Surrogate-model predictions

[ML-estimated r2SCAN] AlN, V_N-mediated S_N diffusion, charge state 0: migration barrier = 4.99 eV
[ML-estimated HSE06] InP, Te_i diffusion, charge state +2: migration barrier = 1.2 eV
[ML-predicted HSE06] cubic BAs, Cr_i-Ba_B: binding energy (energy cost of separating the pair) for (Ba_B–Cr_i)^{0} formed from Ba_B^{1-} + Cr_i^{1+} = 0.96 eV
[estimated HSE06] monoclinic ZrO2 [P21/c], Cu_i-F_O: binding energy (energy cost of separating the pair) for (F_O–Cu_i)^{3+} formed from F_O^{1+} + Cu_i^{2+} = -0.35 eV
[ML-HSE06] beta-Si3N4 [P63/m], Hf on Si's site next to interstitial Na: binding energy (energy cost of separating the pair) for (Hf_Si–Na_i)^{2-} formed from Hf_Si^{1-} + Na_i^{1-} = 0.87 eV
[surrogate HSE06] bixbyite Sc2O3, Ti_Sc-Br_O (remark: shallow levels aren't counted): charge-state transition level (2+/4+) under the CBM = 5.56 eV
[ML-estimated HSE06] GaN, Li_Ga-La_Ga (remark: shallow levels aren't counted): charge-state transition level (2-/1-) referenced to the VBM = 1.52 eV
[ML-HSE06] rhombohedral perovskite AlLaO3, W_Al-Cu_Al (remark: shallow levels aren't counted): charge-state transition level (0/1+) referenced to the VBM = 3.12 eV
[surrogate HSE06] rutile SnO2 [P42/mnm], Ga on Sn's site next to P on Sn's site: binding energy (energy cost of separating the pair) for neutral defects = 2.74 eV
[surrogate HSE06] monoclinic Ga2O3, Fe_i-Br_O (remark: shallow levels aren't counted): charge-state transition level (2+/3+) referenced to the VBM = 1.73 eV
[ML-estimated HSE06] anatase TiO2, N_O-Cl_O: binding energy (energy cost of separating the pair) for neutral defects = 2.09 eV
[ML-HSE06] zinc-blende GaAs [F-43m], Ca on Ga's site next to Ca on Ga's site (remark: shallow levels aren't counted): charge-state transition level (1-/0) referenced to the VBM = 0.08 eV
[ML-r2SCAN] rock-salt TaC, V_Ta-mediated Mg_Ta diffusion: migration barrier = 4.78 eV
[surrogate HSE06] monoclinic ordered Hf0.5Zr0.5O2 [Pc], Te_O-Re_Hf, long-range-ordered alloy: binding energy (energy cost of separating the pair) for (Re_Hf–Te_O)^{1-} formed from Re_Hf^{1-} + Te_O^{0} = 1.21 eV
[estimated HSE06] GaP, V_Ga-Sn_Ga: binding energy (energy cost of separating the pair) for neutral defects = 2.26 eV
[ML-predicted HSE06] polar orthorhombic HfO2 [Pca21], Cu_i-Cr_i (remark: shallow levels aren't counted): charge-state transition level (5+/6+) referenced to the VBM = 0.92 eV
[ML-predicted HSE06] CaF2 [Fm-3m], Mg on Ca's site next to Zr on Ca's site: binding energy (energy cost of separating the pair) for (Mg_Ca–Zr_Ca)^{2-} formed from Mg_Ca^{1-} + Zr_Ca^{1-} = 0.24 eV
[surrogate HSE06] diamond-cubic Ge [Fd-3m], S on Ge's site next to interstitial C: binding energy (energy cost of separating the pair) for neutral defects = 2.15 eV
[ML-HSE06] α-SnO, Fe_i-V_O: binding energy (energy cost of separating the pair) for (V_O–Fe_i)^{2+} formed from V_O^{0} + Fe_i^{2+} = 1.03 eV
[ML-HSE06] hexagonal La2O3 [P-3m1], O_i-As_O: binding energy (energy cost of separating the pair) for (As_O–O_i)^{3+} formed from As_O^{3+} + O_i^{0} = 3.17 eV
[ML-r2SCAN] WC-type TaN, V_N-mediated Lu_N diffusion: migration barrier = 4.87 eV
[surrogate HSE06] zircon (ZrSiO4), Mg_Zr-C_O: binding energy (energy cost of separating the pair) for (C_O–Mg_Zr)^{3-} formed from C_O^{1-} + Mg_Zr^{2-} = -0.92 eV
[ML-predicted r2SCAN] CdTe [F-43m], In migration by the interstitial mechanism, zinc-blende, charge +1: migration barrier = 0.87 eV
[ML-predicted HSE06] cubic diamond (C), Li_i-Cu_i: binding energy (energy cost of separating the pair) for (Cu_i–Li_i)^{1+} formed from Cu_i^{0} + Li_i^{1+} = 1.25 eV
[ML-HSE06] Si, Pd_Si-As_Si: binding energy (energy cost of separating the pair) for (As_Si–Pd_Si)^{1-} formed from As_Si^{1+} + Pd_Si^{1-} + e⁻ = 0.89 eV
[ML-predicted r2SCAN] YOF [R-3m], Bi migration by the interstitial mechanism, rhombohedral, charge +1: migration barrier = 1.64 eV
[ML-estimated HSE06] 4H-SiC, Cu_i-Ge_Si (remark: shallow levels aren't counted): charge-state transition level (1-/1+) referenced to the VBM = 2.7 eV
[ML-predicted HSE06] ZnO, Ga_i diffusion, charge state +1: migration barrier = 0.75 eV
[estimated HSE06] MgO, Ni_Mg-Nb_Mg (remark: shallow levels aren't counted): charge-state transition level (1+/2+) referenced to the VBM = 3.61 eV
[ML-HSE06] quartz (SiO2) [P3221], V_Si-Sr_Si (remark: shallow levels aren't counted): charge-state transition level (6-/4-) under the CBM = 1.29 eV
[estimated HSE06] α-Al2O3 [R-3c], C on Al's site next to interstitial vanadium (V, which isn't a vacancy): binding energy (energy cost of separating the pair) for (C_Al–vanadium_i)^{4+} formed from C_Al^{1+} + vanadium_i^{3+} = 0.69 eV
[ML-estimated HSE06] 2H-MoS2 [P63/mmc], F on S's site next to Sr on Mo's site (remark: shallow levels aren't counted): charge-state transition level (2-/1-) referenced to the VBM = 1.38 eV